Formula	Functional	Valence offset (film less substrate) [eV]
P42/nmc hafnium oxide (101)/P4/nmm bismuth oxyfluoride (001) heterojunction	ML-r²SCAN+rVV10 with HSE06 band edges	0.26